Estimated by a model fitted to DFT

According to ML-r2SCAN+rVV10, CoO (100) covered by Pr2O2Te (101) has a work of separation of 0.87 J/m².

According to ML-r2SCAN+rVV10, PrOI (001) covered by SrPd2 (100) (remark: this method failed a lab check: work of separation) has a work of separation of 0.63 J/m².

According to ML-r2SCAN+rVV10, P63/mmc WSe2(0001) on Cmc21 Ag2GeS3(010) has a work of separation of 0.32 J/m².

At the ML-r2SCAN+rVV10 level, Cmcm YSi(010) on I4/mmm Bi2O2Se(101) (remark: this method failed a lab check: work of separation) shows a work of separation of 1.41 J/m².

According to ML-r2SCAN+rVV10, VP (10-10) covered by GdSb (100) has a work of separation of 1.76 J/m².

According to ML-r2SCAN+rVV10, triclinic HfZrO4 (001) [baddeleyite (001)] covered by c-BN (100) has a work of separation of 4.05 J/m².

At the ML-r2SCAN+rVV10 level, ScCl3 (0001) covered by Sb2Te2Se (0001) shows a work of separation of 0.19 J/m².

At the ML-r2SCAN+rVV10 level, trigonal SiO2 (01-11) covered by AuZn (100) (remark: this method failed a lab check: work of separation) shows a work of separation of 1.75 J/m².

At the ML-r2SCAN+rVV10 level, Al (111) covered by Fe (100) shows a work of separation of 4.21 J/m².

According to ML-r2SCAN+rVV10, LaSe (100) covered by Lu (0001) has a work of separation of 1.48 J/m².

At the ML-r2SCAN+rVV10 level, Pt3Si (11-1) covered by NbTe2 (10-1) shows a work of separation of 1.22 J/m².

According to ML-r2SCAN+rVV10, CoGa (110) covered by Y2C3 (110) has a work of separation of 2.61 J/m².

At the ML-r2SCAN+rVV10 level, ZnSe2 (110) covered by ZrMo2 (110) (remark: this method failed a lab check: work of separation) shows a work of separation of 3.65 J/m².

According to ML-r2SCAN+rVV10, BeS (110) covered by Zn (0001) (remark: this method failed a lab check: work of separation) has a work of separation of 0.33 J/m².

At the ML-r2SCAN+rVV10 level, I41md TaAs(001) on I-42m Zr3GeO8(001) (remark: this method failed a lab check: work of separation) shows a work of separation of 1.23 J/m².

At the ML-r2SCAN+rVV10 level, orthorhombic BiVO4 (010) covered by Ti5Al2C3 (0001) (remark: this method failed a lab check: work of separation) shows a work of separation of 3.64 J/m².

At the ML-r2SCAN+rVV10 level, ZrRu (100) covered by Mo3Ge (100) shows a work of separation of 4.61 J/m².

At the ML-r2SCAN+rVV10 level, GaAs (110) covered by ZrB2 (10-11) (remark: this method failed a lab check: work of separation) shows a work of separation of 1.69 J/m².

At the ML-r2SCAN+rVV10 level, Al4C3 (0001) covered by Ag2F (01-11) (remark: this method failed a lab check: work of separation) shows a work of separation of 1.78 J/m².

According to ML-r2SCAN+rVV10, K(110) on N-ended Ti3AlN(111) (antiperovskite structure) (remark: this method has passed no lab check, and failed one on pairs that react) has a work of separation of 1.08 J/m².